Surrogate-model predictions

Formula & Case & Theory & Binding energy, neutral complex from neutral partners [eV] \\
\hline
bulk 2H-MoS2 & B on Mo's site next to interstitial Cl & surrogate HSE06 & 2.21 \\